A fitted model's guesses (not first-principles results)

According to an ML model of a learned potential, a-La–Si–Y–O–N (17.5 at.% La, 16.7 at.% Si, 3.8 at.% Y, 55.2 at.% O and 6.8 at.% N) has a density of 4.81 g/cm^3.
At the ML-r2SCAN meta-GGA level, rhombohedral Ca3Pd7Cu2 (No. 166) shows an elastic shear modulus of 40.9 GPa.
At the ML-r2SCAN meta-GGA level, tetragonal CaAg2Ga6 (No. 123) shows a plasma frequency of 6.54 eV.
At the ML-r²SCAN+rVV10 level, a-Bi–B–Y–Lu–O (17.2 at.% Bi, 10 at.% B, 9.2 at.% Y, 3.6 at.% Lu and 60 at.% O) (remark: a learned potential made the glass) shows a Young's modulus E of 59 GPa.
At the ML-r2SCAN meta-GGA level, orthorhombic Cs3Ag2O4 (No. 63) shows an elastic shear modulus of 10.5 GPa.
According to ML-r2SCAN meta-GGA, Ba4CsGa3 (P-4b2) has a plasma frequency of 1.53 eV.
At the ML-r2SCAN meta-GGA level, a-CoFeB (atomic ratio Co:Fe:B = 74:16:10) (remark: a learned potential made the glass; the modulus is about 15% above a fully relaxed glass's) shows a Young's modulus E of 161 GPa.
According to ML-DD-RSH-CAM, antisite Zn on the S sublattice in cubic ordered Mg0.75Zn0.25S (No. 215) (remark: further charges may be stable) has a (0/+1) CTL above the VBM of 3.52 eV.
At the ML-r²SCAN+rVV10 with HSE06 band edges level, the copper(001)/cadmium fluoride (111) (fluorite type) interface shows an electron Schottky barrier of 0.42 eV.
According to ML-r2SCAN meta-GGA, ZrNb2Al5 (P63mc) has a ΔH_f of -0.47 eV per atom.
At the ML-PBEsol with spin–orbit coupling level, tetragonal LaAgSb2 (No. 129) shows a ρ(300 K) of 28.5 μΩ-cm.
According to ML-r²SCAN+U, the (010) face of orthorhombic CoScO3 (No. 33) has an ionization potential (IP) of 6.18 eV.
At the ML-r²SCAN+rVV10 level, the iridium(111)/TiSi-terminated pentatitanium trisilicide (0001) (Mn5Si3 type) interface (remark: this method failed a lab check) shows an ideal work of separation (W_sep) of 5.00 J/m2.
At the ML-r2SCAN meta-GGA level, rhombohedral DyCd3As3 (No. 148) shows an effective mass of electrons of 0.177 m_e.
At the ML-r²SCAN+rVV10 level, amorphous Y50Si44Zr6 oxide (remark: a learned potential made the glass) shows a Young's modulus E of 98 GPa.
According to ML-r2SCAN meta-GGA, orthorhombic KCuHfTe3 (No. 63) has a ρ(300 K) of 94 μΩ-cm.